Surrogate-model predictions

| compound | symmetry | case | functional | result |
|---|---|---|---|---|
| wurtzite GaN | P63mc | Sn on Ga's site next to interstitial F | ML-HSE06 | binding energy (positive if they attract) (between neutral defects) 3.14 eV |
| InGaZnO4 | P2/m | pair made of a Fe-for-Zn substitution and a Mn interstitial, an ordered alloy | ML-HSE06 | binding energy (positive if they attract) (Fe_Zn(0) + Mn_i(+2) → Fe_Zn–Mn_i(+2)) 0.42 eV |
| cubic AlAs | - | pair made of a Mn-for-Al substitution and a H interstitial | ML-HSE06 | binding energy (positive if they attract) (Fermi level at mid-gap) 0.86 eV |
| alpha-Al2O3 | - | pair made of a Hf-for-Al substitution and a Mn-for-Al substitution | ML-HSE06 | binding energy (positive if they attract) (between neutral defects) 4.21 eV |
| Si2N2O | Cmc2_1 | pair made of a F-for-N substitution and a Mn interstitial | surrogate HSE06 | binding energy (positive if they attract) (Fermi level at the conduction band's bottom) 0.53 eV |
| monoclinic ZrO2 | P2_1/c | pair made of a Ga-for-Zr substitution and a Te-for-O substitution | ML-estimated HSE06 | binding energy (positive if they attract) (Ga_Zr(-1) + Te_O(+4) → Ga_Zr–Te_O(+3)) 2.89 eV |
| monoclinic HfO2 | P2_1/c | pair made of a La-for-Hf substitution and a F interstitial | ML-predicted HSE06 | binding energy (positive if they attract) (Fermi level at the host's own trapped hole's level) 1.34 eV |
| ZB InP | - | pair made of an As-for-P substitution and a Zr-for-In substitution | ML-estimated HSE06 | binding energy (positive if they attract) (Fermi level at the conduction band's bottom) 0.01 eV |
| MgO | Fm-3m | pair made of a missing Mg atom and a Fe interstitial | ML-predicted HSE06 | binding energy (positive if they attract) (v_Mg(-2) + Fe_i(0) → v_Mg–Fe_i(-2)) 0.79 eV |
| anatase (TiO2) | - | pair made of a La-for-Ti substitution and an Y-for-Ti substitution | ML-predicted HSE06 | binding energy (positive if they attract) (La_Ti(-1) + Y_Ti(-1) → La_Ti–Y_Ti(-2)) -0.12 eV |
| cubic In2O3 | - | pair made of an As-for-O substitution and a S-for-O substitution | surrogate HSE06 | binding energy (positive if they attract) (As_O(+1) + S_O(0) → As_O–S_O(+1)) 1.09 eV |
| cubic CdTe | - | pair made of a Fe interstitial and a Na interstitial | ML-predicted HSE06 | binding energy (positive if they attract) (Fe_i(+1) + Na_i(+1) → Fe_i–Na_i(+2)) -0.21 eV |
| diamond cubic Si | Fd-3m | pair made of a substitutional Pd atom and a substitutional Se atom | estimated HSE06 | binding energy (positive if they attract) (Pd_Si(-1) + Se_Si(+1) → Pd_Si–Se_Si(0)) 1.48 eV |
| 4H-SiC | P63mc | F on C's site next to F on C's site | ML-HSE06 | binding energy (positive if they attract) (F_C(0) + F_C(0) → F_C–F_C(0)) 2.36 eV |
| tetragonal SrTiO3 | I4/mcm | pair made of a Sc-for-Ti substitution and a Si-for-Sr substitution | ML-estimated HSE06 | binding energy (positive if they attract) (Sc_Ti(-1) + Si_Sr(+2) → Sc_Ti–Si_Sr(+1)) 0.15 eV |
| α-SnO | P4/nmm | La on Sn's site next to a vacancy of Sn | ML-HSE06 | binding energy (positive if they attract) (between neutral defects) 1.73 eV |
| diamond-cubic Ge | Fd-3m | N on Ge's site next to interstitial Na | ML-HSE06 | binding energy (positive if they attract) (N_Ge(-1) + Na_i(+1) → N_Ge–Na_i(0)) 0.91 eV |
| rhombohedral LaAlO3 | R-3c | Ca on La's site next to S on O's site | ML-HSE06 | binding energy (positive if they attract) (Ca_La(-1) + S_O(+4) → Ca_La–S_O(+3)) 1.18 eV |
| α-quartz GeO2 | P3_121 | pair made of an As-for-Ge substitution and an I-for-O substitution | ML-predicted HSE06 | binding energy (positive if they attract) (As_Ge(+1) + I_O(+1) → As_Ge–I_O(+2)) -0.65 eV |
| zircon-type HfSiO4 | - | pair made of a La-for-Hf substitution and a missing Si atom | estimated HSE06 | binding energy (positive if they attract) (La_Hf(-1) + v_Si(-4) → La_Hf–v_Si(-5)) -0.91 eV |
| zincblende ZnSe | - | pair made of an Al-for-Zn substitution and a S-for-Se substitution | surrogate HSE06 | binding energy (positive if they attract) (Fermi level at the valence band's top) 0.13 eV |
| cubic BAs | F-43m | Fe on B's site next to interstitial vanadium (V, which isn't a vacancy) | ML-predicted HSE06 | binding energy (positive if they attract) (Fe_B(-1) + vanadium_i(0) → Fe_B–vanadium_i(-1)) 0.71 eV |
| β-Ga2O3 | C2/m | pair made of a Mg-for-Ga substitution and a N interstitial | ML-estimated HSE06 | binding energy (positive if they attract) (Fermi level at the host's own trapped hole's level) 0.77 eV |
| wurtzite BeO | P6_3mc | pair made of a Cl-for-O substitution and a Cu interstitial | ML-estimated HSE06 | binding energy (positive if they attract) (Fermi level at mid-gap) -0.31 eV |
| zincblende SiGe | - | pair made of a Se-for-Ge substitution and a Fe interstitial, an ordered alloy | surrogate HSE06 | binding energy (positive if they attract) (between neutral defects) 0.48 eV |
| CuAu-type InGaAs2 | - | pair made of an As antisite on the In site and a Zn-for-Ga substitution, an ordered alloy | ML-HSE06 | binding energy (positive if they attract) (between neutral defects) 0.95 eV |
| wurtzite AlN | P63mc | La on Al's site next to Zn on Al's site | ML-estimated HSE06 | binding energy (positive if they attract) (La_Al(+1) + Zn_Al(0) → La_Al–Zn_Al(+1)) 0.49 eV |
| alpha-quartz SiO2 | P3221 | F on O's site next to interstitial Cu | ML-predicted HSE06 | binding energy (positive if they attract) (F_O(+1) + Cu_i(+1) → F_O–Cu_i(+2)) -1.06 eV |
| h-BN | P63/mmc | P on B's site next to interstitial C | ML-estimated HSE06 | binding energy (positive if they attract) (between neutral defects) 3.67 eV |
| HfZrO4 | Pc | pair made of a P-for-Zr substitution and a Re-for-Hf substitution, an ordered alloy | surrogate HSE06 | binding energy (positive if they attract) (P_Zr(+1) + Re_Hf(+3) → P_Zr–Re_Hf(+4)) 0.43 eV |
| ZB GaAs | - | pair made of a Ca-for-Ga substitution and a Zr-for-Ga substitution | ML-predicted HSE06 | binding energy (positive if they attract) (Fermi level at mid-gap) 0.3 eV |
| hexagonal La2O3 | P-3m1 | C on La's site next to interstitial Be | ML-estimated HSE06 | binding energy (positive if they attract) (C_La(+1) + Be_i(+2) → C_La–Be_i(+3)) 0.97 eV |